# Estimates from a network trained on simulations for real and hypothetical materials

orthorhombic Cu3V5 (Fmmm) / ML-r2SCAN / plasma frequency 3.4 eV
Hf9Pd4Au (P4/mmm) / ML-r2SCAN / plasma frequency 3.5 eV